Machine-learning estimates, not calculations

Nb, Lu_Nb–V_Nb pair, bcc; ML-estimated r2SCAN; migration barrier: 1.12 eV
LaAlO3, interstitial Sb atom in charge state +3, rhombohedral; ML-predicted HSE06; migration energy: 1.82 eV